Surrogate-model predictions for possibly hypothetical materials.

Compound	Symmetry	Theory	Electron density of states mass [m_e]
Sr$_3$NaSiS$_3$	I$\bar{4}$3m	ML-r²SCAN	1.4
AlKCs$_2$As$_2$	Ibam	ML-r2SCAN+rVV10	0.23
Tl3UBr2Cl6	C2/m	ML-r2SCAN+rVV10	10
C13H15N3S	Cc	ML-r2SCAN+rVV10	6
Ge9H14N2O7	P21	ML-r2SCAN+rVV10	3
AgFe$_2$K$_6$P$_5$S$_{16}$	R3	ML-r²SCAN	13
MnGaB$_2$O$_6$	P$\bar{1}$	ML-r2SCAN+U	9
MnLiTlSe$_2$	I$\bar{4}$m2	ML-r²SCAN	1.4
SnH$_2$F$_4$	P1	ML-r²SCAN	2.6
IrPI$_2$	P3m1	ML-r2SCAN+rVV10	1.1
AgLaFr$_2$Br$_6$	Fm$\bar{3}$m	ML-r2SCAN+rVV10	17
HfFeH6	R-3m	ML-r²SCAN	2.7
PaNaN$_2$	I4$_1$/amd	ML-r²SCAN	8
In$_2$ZnGeO$_6$	R3	ML-r²SCAN	0.22
Fe$_2$Cd$_2$O$_5$	P4cc	ML-r2SCAN+U	0.4
SnIrF6	R-3	ML-r²SCAN	12
BiPSe	P$\bar{1}$	ML-r²SCAN	0.6
VPbF$_6$	Cm	ML-r2SCAN+U	12
Cu$_2$Zn$_5$Mg$_3$O$_{10}$	P$\bar{1}$	ML-r2SCAN+rVV10	7
EuRb$_4$P$_2$S$_8$	Ibam	ML-r2SCAN+rVV10	1.7
NpAgBr$_5$	C2/c	ML-r2SCAN+rVV10	11
Ti$_2$CsSbO$_6$	P6$_3$	ML-r²SCAN	10
CaSbCoO$_5$	P2$_1$/c	ML-r2SCAN+U	15
V$_5$O$_{10}$Gd$_2$	P2$_1$2$_1$2	ML-r2SCAN+U	9
Rb2WBr4F2	C2/m	ML-r2SCAN+U+rVV10	12
Rb4SmTl3C2O12	Pna21	ML-r²SCAN	0.5
BeLi$_4$Ra$_3$F$_{12}$	C2/c	ML-r²SCAN	0.5
Ag$_3$CsS$_2$	C2/m	ML-r²SCAN	0.26
Y$_2$Rb$_3$F$_9$	P321	ML-r2SCAN+rVV10	0.6
ZnBa$_2$P$_2$	Cmc2$_1$	ML-r2SCAN+rVV10	0.6
CsYN$_4$H$_8$	C2/c	ML-r²SCAN	0.4
FeGe$_{16}$Si$_6$O$_{48}$P	P1	ML-r²SCAN	13